Rough figures, taken from calculations and perturbed at random

bixbyite In2O3, C on the O sublattice with a single F atom replacing O as its nearest neighbour by approximate HSE06 (remark: C_O–F_O(+7) may not be converged; C_O(+6) may not be converged) => binding energy for C_O(+6) + F_O(+1) → C_O–F_O(+7) -1.77 eV